cubic magnesium stannide (111) on orthorhombic Ag₃PSe₄(010) by ML-r²SCAN+rVV10 (remark: this method failed a lab check) → W_sep 0.73 J m⁻²
Fm-3m LuS(100) on P63mc ZnO(0001)A by ML-r²SCAN+rVV10 (remark: this method failed a lab check) → W_sep 2.78 J m⁻²
orthorhombic zinc silicon nitride (100) on cubic potassium bromide (100), coincidence cell 2 by ML-r²SCAN+rVV10 (remark: this method failed a lab check) → W_sep 0.48 J m⁻²
rhombohedral scandium borate (10-11) on tetragonal CdZnTe₂(112) [zincblende (110)] by ML-r²SCAN+rVV10 (remark: this method failed a lab check) → W_sep 0.49 J m⁻²
Fm-3m PbF2(111) on Fm-3m Cu(100) by ML-r²SCAN+rVV10 (remark: this method failed a lab check) → W_sep 0.88 J m⁻²
monoclinic titanium trisulfide (001) on cubic scandium fluoride (110) by ML-r²SCAN+rVV10 (remark: this method failed a lab check) → W_sep 0.18 J m⁻²
tantalum nitride (10-10) (P-6m2) on rhombohedral bismuth telluride (0001) by ML-r²SCAN+rVV10 (remark: this method failed a lab check) → W_sep 0.32 J m⁻²
P-3m1 CaMg2Sb2(0001) on P63/mmc Zr(10-10) by ML-r²SCAN+rVV10 (remark: this method failed a lab check) → W_sep 2.05 J m⁻²
tetragonal zinc thiogallate (100) on cubic gallium arsenide (100) by ML-r²SCAN+rVV10 (remark: this method failed a lab check) → W_sep 1.72 J m⁻²
orthorhombic Cu₂SnTe₃(010) on cubic zirconium carbide (100) by ML-r²SCAN+rVV10 (remark: this method failed a lab check) → W_sep 0.90 J m⁻²
tetragonal lanthanum copper oxyselenide (100) on cubic iridium triphosphide (100) by ML-r²SCAN+rVV10 (remark: this method failed a lab check) → W_sep 1.06 J m⁻²
P-3m1 SiTe2(10-10) on Pa-3 CuS2(110) by ML-r²SCAN+rVV10 (remark: this method failed a lab check) → W_sep 0.62 J m⁻²
I4/mmm Pt2Si(100) on Fm-3m GeTe(100) by ML-r²SCAN+rVV10 (remark: this method failed a lab check) → W_sep 1.49 J m⁻²
tantalum nitride (10-11) (P-62m) on zinc-blende beryllium telluride (110) by ML-r²SCAN+rVV10 (remark: this method failed a lab check) → W_sep 1.21 J m⁻²
hexagonal InGaO₃(0001) on rhombohedral calcium carbonate (10-11) by ML-r²SCAN+rVV10 (remark: this method failed a lab check) → W_sep 1.09 J m⁻²
tetragonal Ti₃Ge(100) on rhombohedral boron subarsenide (0001) by ML-r²SCAN+rVV10 (remark: this method failed a lab check) → W_sep 4.05 J m⁻²
hafnium oxide (010) (Pbca) on germanium dioxide (10-10) (P3₂21) by ML-r²SCAN+rVV10 (remark: this method failed a lab check) → W_sep 3.44 J m⁻²
P42/mnm RuO2(100) on Fm-3m K2Se(110) by ML-r²SCAN+rVV10 (remark: this method failed a lab check) → W_sep 1.03 J m⁻²
fluorite-type nickel disilicide (111) on tetragonal barium titanate (100), coincidence cell 2 by ML-r²SCAN+rVV10 (remark: this method failed a lab check) → W_sep 1.43 J m⁻²
wolframite nickel tungstate (010) on cubic aluminum phosphide (111)B, coincidence cell 3 by ML-r²SCAN+rVV10 (remark: this method failed a lab check) → W_sep 1.23 J m⁻²
tetragonal pentatantalum trisilicide (101) on rhombohedral barium titanate (11-20) by ML-r²SCAN+rVV10 (remark: this method failed a lab check) → W_sep 2.17 J m⁻²
orthorhombic YGe₃(001) on trigonal Mg₄Ta₂O₉(0001) by ML-r²SCAN+rVV10 (remark: this method failed a lab check) → W_sep 0.98 J m⁻²
cubic MgAu(110) on orthorhombic copper antimony disulfide (001) by ML-r²SCAN+rVV10 (remark: this method failed a lab check) → W_sep 0.98 J m⁻²
rhombohedral CaPdF₆(11-20) on cubic silver bromide (100) by ML-r²SCAN+rVV10 (remark: this method failed a lab check) → W_sep 0.42 J m⁻²
orthorhombic zirconium monosilicide (001) on tetragonal hafnium oxide (101) by ML-r²SCAN+rVV10 (remark: this method failed a lab check) → W_sep 1.48 J m⁻²
cubic sodium chloride (100) on trigonal Sb₂Te(0001) by ML-r²SCAN+rVV10 (remark: this method failed a lab check) → W_sep 0.24 J m⁻²
Fm-3m BaSe(100) on Fm-3m NbC(100) by ML-r²SCAN+rVV10 (remark: this method failed a lab check) → W_sep 0.67 J m⁻²
bcc tantalum(100) on monoclinic arsenic telluride (201), coincidence cell 2 by ML-r²SCAN+rVV10 (remark: this method failed a lab check) → W_sep 3.48 J m⁻²
C2221 BaNb2O6(021) on I41/amd TiO2(101) by ML-r²SCAN+rVV10 (remark: this method failed a lab check) → W_sep 1.01 J m⁻²
P63/mmc WS2(0001) on Fm-3m K2Te(111) by ML-r²SCAN+rVV10 (remark: this method failed a lab check) → W_sep 0.23 J m⁻²
proustite silver thioarsenite (11-20) on β-TeO₃(0001) by ML-r²SCAN+rVV10 (remark: this method failed a lab check) → W_sep 1.73 J m⁻²
cubic titanium carbide (100) on pyrochlore lanthanum zirconate (110) by ML-r²SCAN+rVV10 (remark: this method failed a lab check) → W_sep 0.81 J m⁻²